Values estimated by a neural network for possibly hypothetical materials (not first-principles results):

amorphous 73.6ZrO2·14.9Ta2O5·11.5BaO by ML-r2SCAN+rVV10 (remark: a learned potential made the glass) => mass density (ρ) 6.20 g/cm^3
Pt3Lu electrode on amorphous HfO2 by ML-r2SCAN (remark: a learned potential made the glass; this method failed a lab check) => effective metal work function 4.44 eV
Nd3NiAlS7 (space group P63), Al on Ni's site by ML-r2SCAN with HSE06 band edges (remark: further charges may be stable; 4f levels left out) => (1+/0) CTL above the VBM 2.15 eV
Ba3Nb3O18Rb3Te2 (space group P2_1) by ML-r2SCAN => formation enthalpy -2.47 eV per atom
NiPb26S27 (space group R3m), (11-20)-oriented surface by ML-r2SCAN+D4 => ionization energy 4.68 eV
Ba7Ge15Li14ScZn15 (space group R-3m) by ML-r2SCAN => formation enthalpy -0.47 eV per atom
Rh(111) on a Ga2O3(01−12) (corundum structure) substrate by ML-r2SCAN+rVV10 with HSE06 band edges => Ec − EF at the interface 1.68 eV
Hg3Mg8MnO32P8 (space group P-3), (11-20)-oriented surface by ML-r2SCAN => surface energy γ 0.88 J/m^2
Ca2TiO4 (space group I4/mmm) by ML-r2SCAN (remark: without LO-TO splitting) => highest optical phonon frequency at Γ 666 1/cm
BeZn3Zr2 (space group R-3m), (11-23)-oriented surface by ML-r2SCAN => E_vac − EF 3.92 eV
amorphous Ge17Si44As16Te23 by ML-r2SCAN+D3 (remark: a learned potential made the glass) => ΔE_form -0.02 eV per atom
Ag8CaCu4 (space group I4/mmm) by ML-PBEsol => electrical resistivity at 300 K 4.8 micro-ohm cm